Values estimated by a neural network for materials that may not exist (not calculations)

With ML-r2SCAN meta-GGA, we obtain for Sr₂CaV₂O₈ in #166 an elastic constant (C33) of 184 GPa.